Estimates for ideal, clean interfaces

According to estimated r2SCAN+rVV10, fcc Rh (110) deposited on α-Ga (111) has a work of separation of 4.48 J/m².
At the estimated r2SCAN+rVV10 level, cubic Li₃Sb (110) deposited on cubic ZrO₂ (110) shows a work of separation of 1.58 J/m².
According to estimated r2SCAN+rVV10, hexagonal Ru₂B₃ (101̄1) deposited on cubic ErNiSb (110) (remark: this method failed a lab check: work of separation) has a work of separation of 3.01 J/m².
According to estimated r2SCAN+rVV10, cubic RhSi (111) deposited on orthorhombic SrZnO₂ (100) (remark: this method failed a lab check: work of separation) has a work of separation of 1.48 J/m².
According to estimated r2SCAN+rVV10, Fd-3m Ti2C(110) on Fd-3m CoCr2O4(110) (remark: this method failed a lab check: work of separation) has a work of separation of 5.03 J/m².
According to estimated r2SCAN+rVV10, Pbam Y4C5(010) on Fdd2 Y3Ge5(010) has a work of separation of 1.82 J/m².
At the estimated r2SCAN+rVV10 level, tetragonal Hf₃Si₂ (100) deposited on cubic Mo₃Ge (100) shows a work of separation of 4.26 J/m².
At the estimated r2SCAN+rVV10 level, hexagonal Ti (101̄0) deposited on fcc Au (110) shows a work of separation of 4.09 J/m².